{"formula": "Ag4 Au3", "sg": "Immm", "xc": "ML-DFT (r2SCAN)", "resistivity times mean free path along best axis [×10⁻¹⁶ Ω m²]": 9.5}
{"formula": "Ca8Ir2In", "sg": "P4/nmm", "xc": "ML-DFT (r2SCAN)", "resistivity times mean free path along best axis [×10⁻¹⁶ Ω m²]": 28.6}
{"formula": "Au4 Ga2 La1 Mg1", "sg": "R-3m", "xc": "ML-DFT (r2SCAN)", "resistivity times mean free path along best axis [×10⁻¹⁶ Ω m²]": 11.5}
{"formula": "Au1 Hf1 Nb1 Sc1", "sg": "C2/m", "xc": "ML-DFT (r2SCAN)", "resistivity times mean free path along best axis [×10⁻¹⁶ Ω m²]": 11.5}